Estimated by a model fitted to DFT

{"compound": "F-43m NiMnSb(111) on Pm-3n W(111)", "method": "estimated r2SCAN+rVV10", "work of separation [J/m²]": 4.9}
{"compound": "rhombohedral Ca₂PI(101̄4) on cubic MgSe₂(110)", "method": "estimated r2SCAN+rVV10", "work of separation [J/m²]": 1}
{"compound": "tetragonal ZrH₂(101) on tetragonal SrMoO₄(001)", "method": "estimated r2SCAN+rVV10", "remark": "this method failed a lab check: work of separation", "work of separation [J/m²]": 0.9}
{"compound": "rock-salt TbAs(100) on L12 VRh₃(100)", "method": "estimated r2SCAN+rVV10", "work of separation [J/m²]": 3}
{"compound": "rhombohedral HgIn(101̄4) on Td-WTe₂(001)", "method": "estimated r2SCAN+rVV10", "work of separation [J/m²]": 0.6}
{"compound": "bcc Na(100) on β′-TaRu(110)", "method": "estimated r2SCAN+rVV10", "work of separation [J/m²]": 1.4}
{"compound": "fcc Cu(100) on cubic Mg₂Sn(110)", "method": "estimated r2SCAN+rVV10", "remark": "this method failed a lab check: work of separation", "work of separation [J/m²]": 2}
{"compound": "MAX-phase Ti₂GaN(0001) on B2 ErMg(110)", "method": "estimated r2SCAN+rVV10", "work of separation [J/m²]": 3.1}
{"compound": "fcc Au(100) on monoclinic HgCdO₂(010)", "method": "estimated r2SCAN+rVV10", "remark": "this method failed a lab check: work of separation", "work of separation [J/m²]": 1.1}
{"compound": "Ru(0001) on ZnGa2O4(001) (spinel structure)", "method": "estimated r2SCAN+rVV10", "remark": "this method failed a lab check: a work of adhesion's change between two substrates", "work of separation [J/m²]": 1.6}
{"compound": "Pm-3n Mo3Ge(110) on Pm-3m YAg(110)", "method": "estimated r2SCAN+rVV10", "work of separation [J/m²]": 3.2}
{"compound": "rhombohedral Ti₈C₅(0001) on tetragonal V₃B₂(110)", "method": "estimated r2SCAN+rVV10", "work of separation [J/m²]": 5.5}
{"compound": "Fm-3m Ag(111) on Fm-3m PrH2(111)", "method": "estimated r2SCAN+rVV10", "work of separation [J/m²]": 1.4}
{"compound": "Pbcn W2C(010) on C2/m ZnV2O6(001)", "method": "estimated r2SCAN+rVV10", "remark": "this method failed a lab check: work of separation", "work of separation [J/m²]": 2.4}
{"compound": "cubic NiMnSb(111) on fcc Pd(100)", "method": "estimated r2SCAN+rVV10", "work of separation [J/m²]": 4.2}
{"compound": "P63/mmc Nb2GaC(0001) on I41/a CaMoO4(001)", "method": "estimated r2SCAN+rVV10", "remark": "this method failed a lab check: work of separation", "work of separation [J/m²]": 2.7}